Surrogate-model predictions

An interstitial N atom paired with an interstitial vanadium atom in monoclinic HfO2 was studied in ML-predicted HSE, where its binding energy Eb (N_i[+2] + vanadium_i[+3] ⇌ (N_i-vanadium_i)[+5], positive if bound) equals -1.08 eV.